Surrogate-model predictions

We ran estimated HSE06 on Al on Hf's site next to Cd on Hf's site in monoclinic HfO2 and found that its reaction energy gain for Al_Hf(-1) + Cd_Hf(-2) → Al_Hf–Cd_Hf(-3) is -0.1 eV.
We ran ML-predicted HSE06 on gallium in place of one silicon atom paired with a Te_Si substitution in 4H-SiC and found that its fixed-charge binding energy (q = -1) is 0.13 eV.